Surrogate-model predictions

| Compound | Method | Remark | Result |
|---|---|---|---|
| Ni₂In₃(011̄1) on a PrHg(110) substrate | ML-r²SCAN+rVV10 | - | ideal work of separation (W_sep) 1.9 J m-2 |
| Fm-3m Pt(111) on F-43m AlAs(111)A | ML-r²SCAN+rVV10 | this method failed a lab check: work of separation | ideal work of separation (W_sep) 2.4 J m-2 |
| Fm-3m LaSb(100) on Cmcm Nb2B3(010) | ML-r²SCAN+rVV10 | - | ideal work of separation (W_sep) 2.7 J m-2 |
| Ti(0001) on BeAl2O4(101) (olivine structure) | ML-r²SCAN+rVV10 | this method failed a lab check: a work of adhesion's change between two substrates | separation work 2.6 J m-2 |
| SrMg₂N₂(101̄1) on a scandium phosphate (110) substrate | ML-r²SCAN+rVV10 | - | ideal work of separation (W_sep) 0.6 J m-2 |
| P-3m1 Ag2F(01-11) on Pna21 ZnCl2(100) | ML-r²SCAN+rVV10 | this method failed a lab check: work of separation | ideal work of separation (W_sep) 0.8 J m-2 |
| nickel monoaluminide (110) on a niobium ditelluride (201̄) substrate | ML-r²SCAN+rVV10 | - | ideal work of separation (W_sep) 1 J m-2 |
| calcium orthogermanate (010) on a beryllium selenide (110) substrate | ML-r²SCAN+rVV10 | - | ideal work of separation (W_sep) 1.6 J m-2 |
| Fm-3m ZrN(100) on Pm-3m RbAu(110) | ML-r²SCAN+rVV10 | this method failed a lab check: work of separation | ideal work of separation (W_sep) 0.9 J m-2 |
| P6222 TaGe2(0001) on Fm-3m NaF(100) | ML-r²SCAN+rVV10 | this method failed a lab check: work of separation | ideal work of separation (W_sep) 0.6 J m-2 |
| vanadium(110) on an YNi₂(111) substrate | ML-r²SCAN+rVV10 | - | ideal work of separation (W_sep) 3.5 J m-2 |
| YNi₂(111) on a Nb₅N₆(0001) substrate | ML-r²SCAN+rVV10 | - | ideal work of separation (W_sep) 4.5 J m-2 |
| BaAg₅(0001) on a lead chlorofluoride (001) substrate | ML-r²SCAN+rVV10 | this method failed a lab check: work of separation | ideal work of separation (W_sep) 0.6 J m-2 |
| tin(101) on a scandium digermanide (010) substrate | ML-r²SCAN+rVV10 | - | ideal work of separation (W_sep) 1.6 J m-2 |
| YPd₃(110) on a hafnium dodecaboride (110) substrate | ML-r²SCAN+rVV10 | - | ideal work of separation (W_sep) 4.1 J m-2 |
| palladium(100) on a copper tantalum sulfide (100) substrate | ML-r²SCAN+rVV10 | this method failed a lab check: work of separation | ideal work of separation (W_sep) 1.6 J m-2 |
| CoGa₃(100) on a zirconium tritelluride (001) substrate | ML-r²SCAN+rVV10 | - | ideal work of separation (W_sep) 0.9 J m-2 |
| P63/mmc Hf(10-10) on P6/mmm YSi2(10-10) | ML-r²SCAN+rVV10 | - | ideal work of separation (W_sep) 3.3 J m-2 |
| TbMg(110) on a tungsten disilicide (101) substrate | ML-r²SCAN+rVV10 | - | ideal work of separation (W_sep) 3.1 J m-2 |
| Fm-3m Au(111) on Cmcm ScGe2(010) | ML-r²SCAN+rVV10 | - | ideal work of separation (W_sep) 2.5 J m-2 |
| yttrium dititanate (100) on a rubidium tetrafluoroaluminate (001) substrate | ML-r²SCAN+rVV10 | - | ideal work of separation (W_sep) 0.3 J m-2 |
| Cmcm SrSn(010) on P6/mmm YCu5(0001) | ML-r²SCAN+rVV10 | - | ideal work of separation (W_sep) 1.5 J m-2 |
| Ga₄GeO₈(201̄) on a potassium sulfide (111) substrate | ML-r²SCAN+rVV10 | - | ideal work of separation (W_sep) 0.5 J m-2 |
| titanium disilicide (010) (Fddd) on a magnesium germanium arsenide (110) substrate | ML-r²SCAN+rVV10 | this method failed a lab check: work of separation | ideal work of separation (W_sep) 1.5 J m-2 |
| Nb₂B₃(010) on a cubic gallium nitride (110) substrate | ML-r²SCAN+rVV10 | this method failed a lab check: work of separation | ideal work of separation (W_sep) 3.4 J m-2 |
| Fd-3m LiZn(100) on Fd-3m Ti2C(100) | ML-r²SCAN+rVV10 | - | ideal work of separation (W_sep) 2.6 J m-2 |
| P63/mmc Hf(0001) on Fm-3m Ag(111) | ML-r²SCAN+rVV10 | - | ideal work of separation (W_sep) 3 J m-2 |
| barium oxide (110) (rock salt type) with a lanthanum(111) overlayer | ML-r²SCAN+rVV10 | this method failed a lab check: a work of adhesion's change between two substrates | separation work 1.5 J m-2 |
| MgAg(100) on a ScNi₂(100) substrate | ML-r²SCAN+rVV10 | - | ideal work of separation (W_sep) 3.1 J m-2 |
| LiPb(101̄1) on an erbium(101̄1) substrate | ML-r²SCAN+rVV10 | - | ideal work of separation (W_sep) 2.1 J m-2 |
| neodymium monoselenide (100) on a BiGaO₃(001) substrate | ML-r²SCAN+rVV10 | this method failed a lab check: work of separation | ideal work of separation (W_sep) 1.4 J m-2 |
| I41/amd Sn(110) on Fm-3m ScN(100) | ML-r²SCAN+rVV10 | this method failed a lab check: work of separation | ideal work of separation (W_sep) 0.7 J m-2 |